Neural-network predictions for real and hypothetical materials:

Calculations on Pa$_{2}$N$_{3}$Cl (space group C2/m, #12) with ML-r²SCAN+rVV10 shifted to the HSE06 gap yield a refractive index at 589 nm (along c) of 2.75.

Calculations on Mn3Al4Cr2O12 (space group C2/m) with ML-r²SCAN+U shifted to the HSE06 gap yield a refractive index at 589 nm (along c) of 1.91.

Calculations on Ti$_{9}$Ge$_{5}$Mo$_{2}$O$_{32}$ (space group Pnma, #62) with ML-r²SCAN shifted to the HSE06 gap yield a refractive index at 589 nm (along c) of 2.39.

Calculations on Dy9MoW2O21 (space group Amm2) with ML-r²SCAN shifted to the HSE06 gap yield a refractive index at 589 nm (along c) of 2.20.

With ML-r²SCAN+U shifted to the HSE06 gap, we obtain for CrMn$_{4}$F$_{10}$ (space group R$\bar{3}$m, #166) a refractive index at 589 nm (along c) of 1.54.

Calculations on PbCaBr$_{4}$ (space group C2/m, #12) with ML-r²SCAN+rVV10 shifted to the HSE06 gap yield a refractive index at 589 nm (along c) of 2.07.

Calculations on RhFeBa$_{3}$O$_{6}$ (space group R$\bar{3}$c, #167) with ML-r²SCAN+U shifted to the HSE06 gap yield a refractive index at 589 nm (along c) of 2.44.

With ML-r²SCAN shifted to the HSE06 gap, we obtain for V$_{2}$ZrNa$_{3}$Se$_{6}$ (space group C2/m, #12) a refractive index at 589 nm (along c) of 2.52.

Calculations on BiScSi$_{3}$O$_{9}$ (space group P2$_{1}$2$_{1}$2$_{1}$, #19) with ML-r²SCAN shifted to the HSE06 gap + spin-orbit coupling yield a refractive index at 589 nm (along c) of 1.85.

With ML-r²SCAN+rVV10 shifted to the HSE06 gap, we obtain for CdPb2(BO3)2 (space group P-3) a refractive index at 589 nm (along c) of 1.98.

With ML-r²SCAN shifted to the HSE06 gap, we obtain for YbK$_{3}$Si$_{3}$O$_{9}$ (space group Pmn2$_{1}$, #31) a refractive index at 589 nm (along c) of 1.52.

With ML-r²SCAN+rVV10 shifted to the HSE06 gap, we obtain for Sn$_{3}$SrRb$_{4}$S$_{9}$ (space group R3, #146) a refractive index at 589 nm (along c) of 2.18.

Calculations on Al$_{2}$AuAgO$_{4}$ (space group P$\bar{6}$m2, #187) with ML-r²SCAN shifted to the HSE06 gap yield a refractive index at 589 nm (along c) of 2.41.

With ML-r²SCAN+U+rVV10 shifted to the HSE06 gap, we obtain for CdCl$_{2}$ (space group P$\bar{3}$m1, #164) a refractive index at 589 nm (along c) of 1.87.

Calculations on NbBiO$_{4}$ (space group I4$_{1}$/a, #88) with ML-r²SCAN shifted to the HSE06 gap yield a refractive index at 589 nm (along c) of 2.35.

With ML-r²SCAN+rVV10 shifted to the HSE06 gap, we obtain for ordered Cs$_{2}$SiAs$_{0.5}$P$_{1.5}$ (space group P4/mmm, #123) a refractive index at 589 nm (along c) of 2.86.

With ML-r²SCAN shifted to the HSE06 gap, we obtain for ZrK$_{2}$Te$_{3}$O$_{12}$ (space group P2, #3) a refractive index at 589 nm (along c) of 1.85.

With ML-r²SCAN shifted to the HSE06 gap, we obtain for VNb$_{32}$Ba$_{3}$O$_{56}$ (space group P1, #1) a refractive index at 589 nm (along c) of 2.83.

With ML-r²SCAN shifted to the HSE06 gap, we obtain for HfCs$_{2}$F$_{6}$ (space group Immm, #71) a refractive index at 589 nm (along c) of 1.48.

Calculations on CrInBeS$_{4}$ (space group Imma, #74) with ML-r²SCAN shifted to the HSE06 gap yield a refractive index at 589 nm (along c) of 2.89.

With ML-r²SCAN+rVV10 shifted to the HSE06 gap, we obtain for AcScSe3 (space group R3) a refractive index at 589 nm (along c) of 3.01.

Calculations on TbNaSe$_{2}$ (space group R$\bar{3}$m, #166) with ML-r²SCAN+rVV10 shifted to the HSE06 gap yield a refractive index at 589 nm (along c) of 2.39.

With ML-r²SCAN+rVV10 shifted to the HSE06 gap, we obtain for URbF$_{6}$ (space group P$\bar{3}$1c, #163) a refractive index at 589 nm (along c) of 1.52.

With ML-r²SCAN shifted to the HSE06 gap, we obtain for ZrTlRb$_{2}$OF$_{5}$ (space group I4mm, #107) a refractive index at 589 nm (along c) of 1.69.